Estimated by a model fitted to DFT

Within ML-predicted HSE06, a defect pair of nitrogen substituting for silicon and palladium substituting for carbon in 4H-SiC is found to have an E$_{b}$ (energy released on pairing) for (N$_{Si}$-Pd$_{C}$)$^{+1}$ formed from N$_{Si}^{+1}$ + Pd$_{C}^{0}$ of 2.3 eV.

Within estimated HSE06, the aluminum–vacancy pair in diamond cubic Si is found to have an E$_{b}$ (energy released on pairing) for (Al$_{Si}$-V$_{Si}$)$^{0}$ formed from Al$_{Si}^{-1}$ + V$_{Si}^{+1}$ of 1.61 eV.

A defect pair of carbon substituting for zirconium and sodium substituting for zirconium in monoclinic ZrO$_{2}$ was studied in estimated HSE06, where its E$_{b}$ (energy released on pairing) for Fermi energy at mid-gap equals 1.08 eV.

A defect pair of a carbon substitutional and a tellurium substitutional in diamond-cubic Ge (space group Fd$\bar{3}$m, no. 227) was studied in surrogate HSE06, where its E$_{b}$ (energy released on pairing) for neutral pair from neutral constituents equals 0.42 eV.